Predictions of a model fitted to DFT for possibly hypothetical materials (not simulated directly).

Au2(CO3)2(CO4) (Cmc21) by ML-r2SCAN+rVV10 (remark: without LO-TO splitting) => highest Γ-point phonon frequency 1673 cm-1
CaCrO<sub>5</sub>Si (#20) by ML-r2SCAN+U (remark: without LO-TO splitting) => highest Γ-point phonon frequency 994 cm-1
Ca<sub>2</sub>InO<sub>6</sub>Os (#14) by ML-DFT (r2SCAN) (remark: without LO-TO splitting) => highest Γ-point phonon frequency 754 cm-1
Al<sub>2</sub>O<sub>6</sub>Zr (#166) by ML-r2SCAN+U (remark: without LO-TO splitting) => highest Γ-point phonon frequency 933 cm-1